These calculated values have been blurred a little, so none is exact

{"formula": "monoclinic HfO2", "sg": "P21/c", "case": "S on the O site next to a H atom at an interstitial site", "xc": "approximate HSE06", "remark": "a level of S_O–H_i may be missing", "binding energy (attraction positive) for S_O(0) + H_i(-1) → S_O–H_i(-1) [eV]": 0.51}
{"formula": "α-Al2O3", "case": "single H interstitial and a vacant Al site on neighbouring sites", "xc": "approximate HSE06", "remark": "the host may rearrange around v_Al–H_i(-4); v_Al–H_i(-4) may not be converged", "-2/-4 thermodynamic level (from VBM) [eV]": 7.32}
{"formula": "diamond", "case": "1NN complex of a single Si atom replacing C with Si substituting for C", "xc": "approximate HSE06", "neutral complex dissociation energy [eV]": -2.73}